Machine-learning estimates for real and hypothetical materials

formula & space group & method & vibrational free energy (200 K) [meV/atom] \\
\hline
CaF$_{2}$ & I4/mmm & ML-r2SCAN & 35.7 \\
Al$_{2}$SrBr$_{8}$ & C2/m & ML-r²SCAN+rVV10 & -13.3 \\
Tb$_{3}$ReO$_{7}$ & Amm2 & ML-r2SCAN & 46.9 \\
CaGa2O4 & P21/c & ML-r2SCAN & 55.5 \\
YBe$_{12}$CuSi$_{2}$WO$_{17}$ & P4/nmm & ML-r2SCAN & 95.7 \\
NaZrF5 & P21/c & ML-r2SCAN & 36.4 \\
Sr$_{3}$TaAs$_{3}$O & Pnma & ML-r²SCAN+rVV10 & 5.6 \\
LuAsO$_{4}$ & I4$_{1}$/amd & ML-r2SCAN & 61.9 \\
Sr3Ge2N2 & P21/m & ML-r²SCAN+rVV10 & 17.8 \\
NaScSe$_{2}$ & R-3m & ML-r²SCAN+rVV10 & 5.7 \\
PdSe$_{6}$BrCl & P-1 & ML-r²SCAN+rVV10 & -6.6 \\
N$_{10}$H$_{8}$ZnO$_{6}$ & C2/c & ML-r²SCAN+rVV10 & 171.5 \\
CuAg$_{2}$VSeS$_{3}$ & P1 & ML-r2SCAN & 5.1 \\
Pt3B20 & Cmmm & ML-r2SCAN & 106.6 \\
Hf$_{5}$Te$_{6}$ & P-3m1 & ML-r²SCAN+rVV10 & -11.6 \\
Cu$_{5}$Pt$_{3}$ & P6$_{3}$/mcm & ML-r2SCAN & 1.1 \\